Estimated by a model fitted to DFT

[ML-estimated r²SCAN+rVV10] L12 ScRh₃(111) covered by tetragonal W₅Si₃(101): work of separation = 4.84 J/m²
[ML-estimated r²SCAN+rVV10] rhombohedral RbTbSe₂(101̄1) covered by rock-salt NdS(100) (remark: this method failed a lab check: work of separation): work of separation = 0.58 J/m²
[ML-estimated r²SCAN+rVV10] interface between NiAl(110) and Sn-terminated Zr₂SnC(0001) (211 MAX type) (remark: this method has passed no lab check, and failed one on pairs that react): work of separation = 2.35 J/m²
[ML-estimated r²SCAN+rVV10] zircon-type TbAsO₄(100) covered by cubic Li₂AgSb(110): work of separation = 1.06 J/m²
[ML-estimated r²SCAN+rVV10] orthorhombic AlO₂H(100) covered by oP₁₀-CrB₄(100) (remark: this method failed a lab check: work of separation): work of separation = 1.12 J/m²
[ML-estimated r²SCAN+rVV10] fcc Th(100) covered by orthorhombic IrSi(011): work of separation = 3.66 J/m²
[ML-estimated r²SCAN+rVV10] P-6m2 TaN(10-11) on Fm-3m NdSe(100): work of separation = 2.12 J/m²
[ML-estimated r²SCAN+rVV10] interface between CuPd(110) and VC(110) (rock salt type) (remark: this method has passed no lab check, and failed one on pairs that react): work of separation = 3.91 J/m²
[ML-estimated r²SCAN+rVV10] zinc-blende ZnTe(110) covered by monoclinic As₂Te₃(201): work of separation = 0.23 J/m²
[ML-estimated r²SCAN+rVV10] CsCl-type HoHg(110) covered by hexagonal NbN(101̄0): work of separation = 2.58 J/m²
[ML-estimated r²SCAN+rVV10] cubic GaSb(111)B covered by rhombohedral MoS₂(0001): work of separation = 0.23 J/m²
[ML-estimated r²SCAN+rVV10] P63/mmc C(0001) on Fm-3m LiI(100) (remark: this method failed a lab check: work of separation): work of separation = 0.22 J/m²
[ML-estimated r²SCAN+rVV10] interface between Al(111) and SnO2-terminated BaSnO₃(001) (cubic perovskite type) (remark: this method failed a lab check: a work of adhesion's change between two substrates): work of separation = 2.06 J/m²
[ML-estimated r²SCAN+rVV10] trigonal SrMg₂N₂(101̄1) covered by tetragonal TiAl(110) (remark: this method failed a lab check: work of separation): work of separation = 1.11 J/m²
[ML-estimated r²SCAN+rVV10] cubic Ge(110) covered by C15 YPt₂(110) (remark: this method failed a lab check: work of separation): work of separation = 2.39 J/m²
[ML-estimated r²SCAN+rVV10] rhombohedral HgIn(101̄4) covered by fcc Cu(100): work of separation = 2.13 J/m²
[ML-estimated r²SCAN+rVV10] hexagonal NiAs(101̄0) covered by rhombohedral Ti₂O₃(0001): work of separation = 1.85 J/m²
[ML-estimated r²SCAN+rVV10] R-3m Ba3Nb2O8(0001) on Cmcm TlI(010): work of separation = 0.53 J/m²
[ML-estimated r²SCAN+rVV10] trigonal GaPO₄(0001) covered by C15 YPt₂(111) (remark: this method failed a lab check: work of separation): work of separation = 3.32 J/m²
[ML-estimated r²SCAN+rVV10] orthorhombic BaZnF₄(010) covered by cubic RbF(100): work of separation = 0.36 J/m²
[ML-estimated r²SCAN+rVV10] cubic Ca(100) covered by hexagonal TaSi₂(101̄0): work of separation = 2.3 J/m²
[ML-estimated r²SCAN+rVV10] interface between Sr(111) and Y₂Si₂O₇(110) (thortveitite type) (remark: this method failed a lab check: a work of adhesion's change between two substrates): work of separation = 0.81 J/m²
[ML-estimated r²SCAN+rVV10] orthorhombic YCuS₂(100) covered by cubic ThN(111) (remark: this method failed a lab check: work of separation): work of separation = 1.57 J/m²
[ML-estimated r²SCAN+rVV10] trigonal CdAs₂O₆(101̄2) covered by tetragonal HfO₂(001): work of separation = 1.15 J/m²
[ML-estimated r²SCAN+rVV10] Pm-3m TiIr3(100) on F-43m YPtSb(110) (remark: this method failed a lab check: work of separation): work of separation = 3.42 J/m²
[ML-estimated r²SCAN+rVV10] orthorhombic Ru₂Si(001) covered by rutile IrO₂(110): work of separation = 3.08 J/m²
[ML-estimated r²SCAN+rVV10] interface between Fe(110) and Si₃N₄(101̄0) (β-silicon nitride structure) (remark: this method failed its lab check): work of separation = 3.14 J/m²
[ML-estimated r²SCAN+rVV10] hexagonal V₂AlC(101̄0) covered by cubic TaC(100): work of separation = 1.56 J/m²
[ML-estimated r²SCAN+rVV10] CrB-type NiB(110) covered by cubic Mo₃Ga(110): work of separation = 5.77 J/m²
[ML-estimated r²SCAN+rVV10] cubic ZrO₂(110) covered by cubic ThN(100) (remark: this method failed a lab check: work of separation): work of separation = 1.7 J/m²
[ML-estimated r²SCAN+rVV10] hexagonal Ti(101̄1) covered by β-Mo₂N(100): work of separation = 4.59 J/m²
[ML-estimated r²SCAN+rVV10] interface between NiAl(110) and WO₃(001) (monoclinic tungsten trioxide type) (remark: this method failed a lab check: a work of adhesion's change between two substrates): work of separation = 1.16 J/m²